# Approximate values from a learned model for possibly hypothetical materials (not calculations)

ML-r2SCAN gives GaIr in contact with a-ZrO₂ (remark: a learned potential made the glass) an unrelaxed W_sep of 1.4 J/m2.

ML-r²SCAN with HSE06 band edges predicts that an ErAu/Si(111) stack, with segregated In (remark: this method failed a lab check; 4f levels left out) has a Schottky barrier height for electrons of 0.4 eV.

an ML model of a dielectric-dependent hybrid+SOC gives the Ca₀.₅Pb₀.₅SnO₃/LaAl₀.₂₅Sc₀.₇₅O₃ heterojunction, pseudomorphic on BaSnO₃(001) (remark: this method failed a lab check) a valence-band edge of Ca₀.₅Pb₀.₅SnO₃ above that of LaAl₀.₂₅Sc₀.₇₅O₃ of 0.5 eV.

ML-r2SCAN gives orthorhombic Mg₃Sc₂B₁₃Ru₂ (Pmmn, no. 59) an unscreened plasma frequency of 2.5 eV.

an ML model of a dielectric-dependent hybrid+SOC gives the PbZr₀.₅Ti₀.₅O₃/LaScO₃ heterojunction, pseudomorphic on PbZrO₃(001) (remark: this method failed a lab check) a valence-band edge of PbZr₀.₅Ti₀.₅O₃ above that of LaScO₃ of 0.9 eV.

ML-r²SCAN with HSE06 band edges predicts that a Bi-on-Sc antisite (Bi_Sc) in triclinic bismuth scandium selenide (BiScSe₃) (P1̄, no. 2) (remark: further charges may be stable) has a (+/0) level relative to the valence band maximum of 0.1 eV.

ML-r²SCAN+rVV10 predicts that TaMoN(001) [P4/nmm] deposited on Si(110) [Fd3̄m] (remark: this method failed a lab check) has a work of separation of 1.8 J/m2.

ML-HSE06+SOC predicts that Zn0.3125Mg0.6875Te/CdS0.25Te0.75 on CdTe(001) (remark: this method failed a lab check) has a conduction-band edge of CdS₀.₂₅Te₀.₇₅ above that of Zn₀.₃₁₂₅Mg₀.₆₈₇₅Te of -1.1 eV.